Compound & Symmetry & Case & Functional & Remark & Result \\
\hline
LaAlO3/NaSbO3 heterojunction, pseudomorphic on Ba0.5Sr0.5Zr0.25Ge0.75O3(001) & - & - & an ML model of a dielectric-dependent hybrid + spin-orbit coupling & this method failed a lab check & hole barrier from the first layer into the second 0.7 eV \\
amorphous La37Al33Si30 oxynitride with 12% N & - & - & an ML model of a learned potential & - & density 4.3 g/cm³ \\
P-6m2 MoP(0001) on Pnnm NiSb2(101) & - & - & ML-r2SCAN+rVV10 & this method failed a lab check & work of separation 3.2 J/m² \\
Ba12Mn6O23 & P-1 & - & ML-HSE06 & - & predicted band gap 2.5 eV \\
Fe3NiMo4S8 & Pmna & - & ML-r²SCAN & - & hole mass 2.8 m_e \\
Li3Hg & Fm-3m & neutral Hg vacancy, Hg-rich & ML-r²SCAN & - & formation energy 1.2 eV \\
ArSe2 & P6/mmm & - & ML-r2SCAN+D4 & - & shear modulus 8 GPa \\
SrSi2NiPdRh & Fm-3m & - & ML-r²SCAN & - & plasma energy in r2SCAN 4.5 eV \\
CaAl4Se7 & Pnma & - & ML-r²SCAN & - & shear modulus 15 GPa \\
Bi(0001) on NaCl(001) (rock salt structure) & - & - & ML-r2SCAN+rVV10 with HSE06 band edges & - & electron barrier 3.2 eV \\
ZnO (10-10) covered by HfC & - & - & ML-r2SCAN with HSE06 band edges & this method failed a lab check & electron barrier -0.3 eV \\
monolayer arsenene on TiC(100) & - & - & ML-r2SCAN+rVV10 with HSE06 band edges & this method failed a lab check & electron barrier 0.7 eV \\
a-Si-B-Al-O-N (cation ratio Si:B:Al = 61:33:6, N/(N+O) = 0.4) & - & - & ML-r2SCAN+rVV10 & a learned potential made the glass & density 2.4 g/cm³ \\
amorphous As30Se70 & - & - & ML-r2SCAN+D3 & a learned potential made the glass & formation energy 0.0 eV/atom \\
In0.375Ga0.625As/InAs0.0625P0.625Sb0.3125 heterojunction, pseudomorphic on InP(110) & - & - & ML-HSE06 + spin-orbit coupling & this method failed a lab check & hole barrier from the first layer into the second -0.3 eV \\
BiGeSe4 & P2_12_12 & - & ML-r²SCAN & - & electronic permittivity by r2SCAN 9 \\
Y2ZnAl3 & R-3m & - & ML-r²SCAN & - & predicted band gap 0.0 eV \\
amorphous B44Si37Mg19 oxide & - & - & ML-r2SCAN+rVV10 & a learned potential made the glass & formation energy -2.8 eV/atom \\
Ge/Si0.28125Ge0.71875 heterojunction, pseudomorphic on GaAs(110) & - & - & ML-HSE06 + spin-orbit coupling & this method failed a lab check & electron barrier from the first layer into the second 0.0 eV \\
AlGaCO & P-4m2 & - & ML-r²SCAN & without LO-TO splitting & highest zone-center phonon 768 cm⁻¹ \\
1L PdS2 supported on Ta2Se & - & - & ML-r2SCAN+rVV10 with HSE06 band edges & this method failed a lab check & electron barrier 0.4 eV \\
Hf14MnBi7B10 & P6_3/mmc & - & ML-r²SCAN & - & plasma frequency 2.9 eV \\
N in Ni at 500 K & - & - & ML-r²SCAN & - & free energy of segregation to grain boundaries -0.9 eV \\
Zn2WMoO6 & P21/c & - & ML-r2SCAN+U & - & shear modulus 85 GPa \\